Estimated by a model fitted to DFT

Compound & Space group & System & Method & Remark & Result \\
\hline
Ge & Fd-3m & +1 state of Sb on Ge moving with a neighbouring V_Ge, diamond-cubic & surrogate r2SCAN & - & activation energy for migration 1 eV \\
BAs & F-43m & interstitial oxygen diffusion, zinc-blende, charge -2 & ML-r2SCAN & - & hopping barrier for long-range diffusion 1.74 eV \\
rutile TiO2 & - & +4 state of Fe(i) & ML-r2SCAN & - & rate-limiting migration barrier 1.47 eV \\
SrTiO3 & I4/mcm & W migration by the interstitial mechanism, tetragonal, charge +4 & ML-estimated HSE06 & - & hopping barrier for long-range diffusion 2.78 eV \\
monoclinic HfO2 & P21/c & one W atom in place of a host Hf atom and an interstitial Li atom side by side & ML-predicted HSE06 & shallow levels aren't counted & energy of the +2/+1 transition below the conduction band bottom 2.42 eV \\
zircon, ZrSiO4 & - & Ta-on-Si substitution in the first coordination shell of a single As atom replacing O & ML-estimated HSE06 & shallow levels aren't counted & transition level above valence band (+5/+4) 0.73 eV \\
4H-SiC & - & Bi on C's site next to Ga on C's site & surrogate HSE06 & - & fixed-charge binding energy (q = +2) 0.51 eV \\
Hf0.5Zr0.5O2 in hafnia's polar orthorhombic form, with Hf and Zr in alternate (001) planes & - & substitutional C on the O sublattice paired with a Fe interstitial & ML-HSE06 & shallow levels aren't counted & ε(+8/+6) − E_V 2.06 eV \\
C & Fd-3m & Cl in place of one C atom next to a N atom occupying a C site & ML-predicted HSE06 & shallow levels aren't counted & +1/0 level relative to the VBM 3.12 eV \\
alpha-quartz GeO2 & - & hafnium in place of one germanium atom beside substitutional calcium on the germanium sublattice & estimated HSE06 & - & binding energy (positive if they attract) (between neutral defects) 0.89 eV \\
β-Si3N4 & - & nearest-neighbor pair of Sn in place of one Si atom and As on the N site & ML-predicted HSE06 & - & neutral-state association energy 0.09 eV \\
wurtzite GaN & P63mc & interstitial F next to interstitial Ga & ML-HSE06 & shallow levels aren't counted & charge transition level (+2/0) below the conduction band minimum 0.63 eV \\